## Mg6Cu2In in Immm
ML-r2SCAN results
total DOS at the Fermi energy: 0.331 per eV per atom

## BaGe2PtSi2 in P-3m1, trigonal
ML-r2SCAN results
total DOS at the Fermi energy: 0.261 per eV per atom

## Sc6Ir2In in I4mm
ML-r2SCAN results
total DOS at the Fermi energy: 0.67 per eV per atom

## Pd5Sn2 in Pnma
ML-r2SCAN results
total DOS at the Fermi energy: 0.336 per eV per atom

## In2P2Pd3 in R-3m, rhombohedral
ML-r2SCAN results
total DOS at the Fermi energy: 0.344 per eV per atom

## Ag2NbV2 in I4/mmm, tetragonal
ML-r2SCAN results
total DOS at the Fermi energy: 0.61 per eV per atom

## La8AuO2 in C2/m
ML-r2SCAN+rVV10 results
total DOS at the Fermi energy: 0.79 per eV per atom

## InLu4N3 in P63/mmc, hexagonal
ML-r2SCAN results
total DOS at the Fermi energy: 0.198 per eV per atom

## Ta2Ti3Tl3 in C2/m, monoclinic
ML-LDA results
total DOS at the Fermi energy: 0.87 per eV per atom

## Ag2CdPm in I41md, tetragonal
ML-r2SCAN results
total DOS at the Fermi energy: 0.572 per eV per atom

## Se2TeY3 in P-3m1, trigonal
ML-PBEsol results
total DOS at the Fermi energy: 0.535 per eV per atom

## Li5FeRe2N5 in P-3m1
ML-r2SCAN results
total DOS at the Fermi energy: 0.182 per eV per atom